Machine-learning estimates, not calculations

Y$_2$O$_3$ (yttrium oxide) (space group No. 206), interstitial B ($\mathrm{B_{i}}$) diffusion, bixbyite, q = -1; ML-predicted DFT-HSE06; migration barrier: 1.65 eV
Cu2O (space group Pn-3m), La migration by the interstitial mechanism, cuprite, charge +3; surrogate DFT-r2SCAN; migration barrier: 0.9 eV
ZrO2 (space group P21/c), As migration by the vacancy mechanism, monoclinic, on Zr's site, paired with a vacancy of Zr, charge -3; surrogate DFT-HSE06; migration barrier: 3.95 eV
ZnO (zinc oxide) (space group No. 186), interstitial Mo ($\mathrm{Mo_{i}}$) diffusion, wurtzite, q = +6; estimated DFT-HSE06; migration barrier: 1.8 eV
SiC (space group No. 216), Si-vacancy-assisted migration of Si-site vanadium, 3C, q = +1; estimated DFT-r2SCAN; migration barrier: 5.85 eV
InP (indium phosphide) (space group No. 216), interstitial C ($\mathrm{C_{i}}$) diffusion, zinc-blende, q = -2; estimated DFT-r2SCAN; migration barrier: 1.26 eV
GaP (space group F-43m), N migration by the vacancy mechanism, zinc-blende, on P's site, paired with a vacancy of P, charge +1; ML-DFT-r2SCAN; migration barrier: 2.76 eV
SnO (tin oxide) (space group No. 129), interstitial vanadium diffusion, tetragonal, q = +4; surrogate DFT-r2SCAN; migration barrier: 1.04 eV
BN (space group P63/mmc), I migration by the interstitial mechanism, hexagonal, charge -1; ML-DFT-r2SCAN; migration barrier: 0.3 eV
GaAs (gallium arsenide) (space group No. 216), interstitial Cr ($\mathrm{Cr_{i}}$) diffusion, zinc-blende, q = +2; ML-estimated DFT-HSE06; migration barrier: 0.75 eV
MgO (space group Fm-3m), Y migration by the interstitial mechanism, rock-salt, charge +3; estimated DFT-r2SCAN; migration barrier: 2.92 eV
YOF (space group R-3m), Au migration by the interstitial mechanism, rhombohedral, charge +1; estimated DFT-r2SCAN; migration barrier: 1.17 eV